Surrogate-model predictions

When Pnma Ni3B(010) on I-42d CuInS2(101) is calculated with ML-estimated r²SCAN+rVV10 (remark: this method failed a lab check: work of separation), the W<sub>sep</sub> is 2.73 J/m^2.
We ran ML-estimated r²SCAN+rVV10 on cubic ScSe(100)/orthorhombic LaYO<sub>3</sub>(100) (remark: this method failed a lab check: work of separation) and found that its W<sub>sep</sub> is 1.15 J/m^2.
When Cmcm CrB(111) on Fm-3m CeO2(111) is calculated with ML-estimated r²SCAN+rVV10 (remark: this method failed a lab check: work of separation), the W<sub>sep</sub> is 1.87 J/m^2.
When C2/m NbAs2(001) on P4/mmm TiAl(110) is calculated with ML-estimated r²SCAN+rVV10, the W<sub>sep</sub> is 2.9 J/m^2.
We ran ML-estimated r²SCAN+rVV10 on cubic ThN(100)/hexagonal LaGa<sub>2</sub>(0001) and found that its W<sub>sep</sub> is 2.06 J/m^2.
We ran ML-estimated r²SCAN+rVV10 on cubic ScAl<sub>3</sub>(111)/hexagonal Tc(0001) and found that its W<sub>sep</sub> is 3.98 J/m^2.
We ran ML-estimated r²SCAN+rVV10 on CsCl-type HoHg(100)/monoclinic TaSe<sub>3</sub>(001) and found that its W<sub>sep</sub> is 2.6 J/m^2.
We ran ML-estimated r²SCAN+rVV10 on hexagonal WN(0001)/trigonal Ni<sub>2</sub>In<sub>3</sub>(10-10) and found that its W<sub>sep</sub> is 3.9 J/m^2.
When Fm-3m LuS(100) on Pnma PtGe(001) is calculated with ML-estimated r²SCAN+rVV10, the W<sub>sep</sub> is 1.96 J/m^2.
We ran ML-estimated r²SCAN+rVV10 on Pm-3m AuZn(110) on Pnma Ru2Si(010) and found that its W<sub>sep</sub> is 3.11 J/m^2.
When hexagonal Zr<sub>5</sub>Ge<sub>3</sub>(10-10)/cubic CoSi<sub>2</sub>(111) is calculated with ML-estimated r²SCAN+rVV10, the W<sub>sep</sub> is 3.69 J/m^2.
When orthorhombic ZrGe<sub>2</sub>(010)/cubic CdS(110) is calculated with ML-estimated r²SCAN+rVV10 (remark: this method failed a lab check: work of separation), the W<sub>sep</sub> is 1.25 J/m^2.
We ran ML-estimated r²SCAN+rVV10 on tetragonal FePt(100)/cubic LiCl(100) (remark: this method failed a lab check: work of separation) and found that its W<sub>sep</sub> is 0.9 J/m^2.
We ran ML-estimated r²SCAN+rVV10 on hexagonal Ru<sub>7</sub>B<sub>3</sub>(10-10)/cubic HfB<sub>12</sub>(111) and found that its W<sub>sep</sub> is 5.38 J/m^2.
When Cmcm YSi(001) on Fm-3m Rh(110) is calculated with ML-estimated r²SCAN+rVV10, the W<sub>sep</sub> is 4.12 J/m^2.
When sulvanite-type Cu<sub>3</sub>TaTe<sub>4</sub>(100)/cubic CsBr(100) is calculated with ML-estimated r²SCAN+rVV10, the W<sub>sep</sub> is 0.42 J/m^2.
When I-42d SiO2(001) on Fd-3m Y2Ti2O7(100) is calculated with ML-estimated r²SCAN+rVV10, the W<sub>sep</sub> is 2.05 J/m^2.
We ran ML-estimated r²SCAN+rVV10 on tetragonal Ti<sub>2</sub>N(110)/orthorhombic PdGe(011) and found that its W<sub>sep</sub> is 3.62 J/m^2.
When Ru(0001) deposited on TiB(210) is calculated with ML-estimated r²SCAN+rVV10 (remark: this method has passed no lab check, and failed one on pairs that react), the W<sub>sep</sub> is 5.73 J/m^2.
When Pm-3n W(100) on Fm-3m YH2(110) is calculated with ML-estimated r²SCAN+rVV10, the W<sub>sep</sub> is 2.89 J/m^2.
We ran ML-estimated r²SCAN+rVV10 on tetragonal CuInS<sub>2</sub>(103)/tetragonal La<sub>2</sub>Pd<sub>2</sub>O<sub>5</sub>(100) and found that its W<sub>sep</sub> is 1.32 J/m^2.
We ran ML-estimated r²SCAN+rVV10 on CsCl-type PrCd(110)/tetragonal Th<sub>2</sub>N<sub>2</sub>Te(103) (remark: this method failed a lab check: work of separation) and found that its W<sub>sep</sub> is 1.16 J/m^2.
When cubic ScAl<sub>3</sub>(100)/hexagonal Ru(0001) is calculated with ML-estimated r²SCAN+rVV10, the W<sub>sep</sub> is 4.32 J/m^2.
When cubic LuMg(110)/fluorite CaF<sub>2</sub>(111) is calculated with ML-estimated r²SCAN+rVV10 (remark: this method failed a lab check: work of separation), the W<sub>sep</sub> is 0.76 J/m^2.